Machine-learning estimates, not calculations

Calculations on rutile IrO2(101)/orthorhombic PdGe(111) with ML-r2SCAN+rVV10 yield a work of interfacial separation of 2.3 J/m^2.
With ML-r2SCAN+rVV10, we obtain for L12 NbIr3(110)/trigonal CaCd2As2(0001) (remark: this method failed a lab check: work of separation) a work of interfacial separation of 2.9 J/m^2.